Approximate values: calculated results with some random noise added.

When the N self-interstitial next to C at the Ga position (N<sub>i</sub>–C<sub>Ga</sub>) in wurtzite gallium(III) nitride is treated with approximate DFT-HSE06, the association energy for neutral pair from neutral constituents (isolated defects minus complex) is about 3.80 eV.
Estimated highest solute-jump saddle-point energy E<sub>sp</sub> for diffusion of Si-site Sn via Si vacancies in 4H-silicon carbide (-2 charge state, unpaired electrons: 2) (approximate DFT-r2SCAN): 1.85 eV.
Modelling Sc at the Ga position next to S at the N position (Sc<sub>Ga</sub>–S<sub>N</sub>) in wurtzite gallium(III) nitride with approximate DFT-r2SCAN, one finds that the lowest energy found relative to the nearest-neighbour configuration for defects 3.73 Å apart in charge state +1 is 0.0 eV.
Next is migration of the Fe interstitial in zinc-blende ZnTe (+1 charge state, unpaired electrons: 3) (remark: The search reached its limit of time before it had tried every likely hop, so a lower path is likelier than usual), where approximate DFT-r2SCAN puts the barrier to long-range migration in three dimensions at 0.32 eV.
This section concerns Sn on a lattice site next to Be on a lattice site (Sn<sub>C</sub>–Be<sub>C</sub>) in diamond (carbon), whose association energy for Be<sub>C</sub><sup>×</sup> + Sn<sub>C</sub><sup>×</sup> -> (Be<sub>C</sub>–Sn<sub>C</sub>)<sup>×</sup> (isolated defects minus complex) in approximate DFT-r2SCAN is about 5.59 eV.
Approximate DFT-r2SCAN | the Cr impurity in Ti at T = 450 K | free energy of grain boundary segregation | about -0.13 eV
Here the dopant segregation energy referenced to the bulk for P substituting for Si in atomic layer 1 (site 1, coordinated by 1 Ti, 1 Ge and 2 Si) in sample 3 of an amorphous Ti<sub>0.50</sub>(Si,Ge)0.50 contact on Si<sub>0.5</sub>Ge<sub>0.5</sub> is given by approximate r2SCAN (VASP, unrelaxed, cutoff ev: 500, datasets: semicore) as about -1.1 eV.
